Machine-learning estimates, not calculations

compound; method; remark; work of separation [J/m²]
Pm-3n Nb3Pt(110) on C2/m BaBiO3(10-1); ML-estimated r2SCAN+rVV10; this method failed a lab check: work of separation; 4.16
Mo3B2(110) [P4/mbm]/RbNdSe2(10-14) [R-3m]; ML-estimated r2SCAN+rVV10; this method failed a lab check: work of separation; 1.56
ScPd3(110) [Pm-3m]/Ca3WO6(001) [P2_1/c]; ML-estimated r2SCAN+rVV10; this method failed a lab check: work of separation; 1.76
I4/mmm Mn2Au(103) on P-6m2 WC(10-11); ML-estimated r2SCAN+rVV10; -; 3.65
Ge(111) [Fd-3m]/GaS(0001) [P6_3/mmc]; ML-estimated r2SCAN+rVV10; -; 0.33
Co2B(101) [I4/mcm]/BAs(111)B [F-43m]; ML-estimated r2SCAN+rVV10; this method failed a lab check: work of separation; 2.99
CuAu(101) on Al-ended Nb2AlC(0001) (211 MAX structure); ML-estimated r2SCAN+rVV10; this method has passed no lab check, and failed one on pairs that react; 3.22
GaN(0001)A [P6_3mc]/Er2O2Se(0001) [P-3m1]; ML-estimated r2SCAN+rVV10; -; 2.16